Approximate values from a learned model (not simulated directly).

[ML-r²SCAN] tetragonal Hf₂Sc₃Al₁₀Co₂Pt in I4̄m2, no. 119: Poisson ratio = 0.23
[ML-r²SCAN] trigonal SrMgZr₅TiGa₂Rh in P3m1, no. 156: absorption of a small sphere in water (700 to 1350 nm) = 4.8 μm²/μm³
[ML-r²SCAN] triclinic Mn₅InSe₇S in P1̄, no. 2: log moment slope with log volume = 0.3
[ML-r²SCAN] orthorhombic WRuCuIr intermetallic in Pmmm, no. 47: absorption of a small sphere in water (700 to 1350 nm) = 2.7 μm²/μm³
[ML-HSE] orthorhombic sodium indium oxide NaInO₂ in Pna2₁, no. 33: density = 4.5 g/cm³
[ML-r²SCAN] La6BiP3S2 in C2/m: colour CIELAB (L*) = 60
[ML-r²SCAN] Mn3C2 in Pnma, neutral Mn vacancy, Mn-rich: unrelaxed formation energy = 2.0 eV
[ML-r²SCAN] cubic La₄IrGa₁₂ intermetallic in Im3̄m, no. 229: predicted band gap with spin-orbit coupling = 0.0 eV